Estimated by a model fitted to DFT

{"compound": "Co(0001)/Mo2B(101) (CuAl2 structure) interface", "method": "ML-predicted r2SCAN+rVV10", "remark": "this method has passed no lab check, and failed one on pairs that react", "ideal work of separation (W_sep) [J/m²]": 4.48}